Rough figures, taken from calculations and perturbed at random.

The charge-state transition level (+2/+1) under the CBM obtained with approximate HSE06 for the (Hf_{Al} + Zr_{Al}) complex in α-Al2O3 is about 3.06 eV.
With approximate HSE06, the charge-state transition level (0/−1) under the CBM for the (Be_{Si} + O_{i}) complex in 4H-SiC (remark: Be_Si–O_i can rearrange into a lower defect) is about 1.50 eV.
Question: For the (Zn_{Al} + V_{N}) complex in wurtzite AlN, what is the charge-state transition level (0/−1) under the CBM in approximate HSE06? Answer: 1.2 eV.
For S on Si's site next to Sn on Si's site in diamond cubic Si (Fd-3m), the charge-state transition level (+2/+1) under the CBM at the approximate HSE06 level of theory is 0.12 eV.
In approximate HSE06, the charge-state transition level (+1/−1) under the CBM associated with the (Mg_{Hf} + H_{i}) complex in monoclinic HfO2 (P21/c) (remark: the host may rearrange around Mg_Hf–H_i(+1)) is 4.58 eV.
The approximate HSE06 charge-state transition level (−5/−7) under the CBM for the (C_{O} + Ta_{Hf}) complex in polar orthorhombic HfO2 (Pca21) (remark: some electrons of C_O–Ta_Hf(-5) may be the host's own; C_O–Ta_Hf(-5) may not be converged; some electrons of C_O–Ta_Hf(-7) may be the host's own; C_O–Ta_Hf(-7) may not be converged) is about -0.04 eV.
For a system consisting of C on Ga's site next to O on N's site in wurtzite GaN (P63mc), the approximate HSE06 charge-state transition level (+2/+1) under the CBM is about 1.0 eV.
Estimated charge-state transition level (−1/−3) under the CBM for the (Sr_{Hf} + Y_{Zr}) complex in HfZrO4 (Pc, an ordered alloy) (approximate HSE06): about 3.9 eV.
The approximate HSE06 functional places the charge-state transition level (+1/0) under the CBM for the (La_{Ca} + V_{F}) complex in CaF2 (Fm-3m) at 2.01 eV.
As for F on O's site next to Y on Hf's site in HfO2 (Pca21), the charge-state transition level (+1/0) under the CBM with approximate HSE06 comes out at 5.82 eV.
Approximate HSE06 predicts the charge-state transition level (0/−1) under the CBM for the (N_{O} + V_{O}) complex in MgO (Fm-3m) to be about 2.30 eV.
In this work, the charge-state transition level (+1/0) under the CBM for Ga on Hf's site next to Si on Hf's site in HfZrO4 (Pc, an ordered alloy) (remark: the host may rearrange around Ga_Hf–Si_Hf(+1)) at the approximate HSE06 level is about 5.2 eV.
Approximate HSE06 puts the charge-state transition level (+2/+1) under the CBM for the (Ca_{Ga} + V_{O}) complex in monoclinic Ga2O3 at 3.9 eV.
Approximate HSE06 charge-state transition level (+2/+1) under the CBM for the (N_{C} + P_{C}) complex in cubic diamond (C): about 3.03 eV.
Modelling the (B_{Si} + Cr_{i}) complex in diamond cubic Si with approximate HSE06, one finds that the charge-state transition level (+1/0) under the CBM is about 0.9 eV.
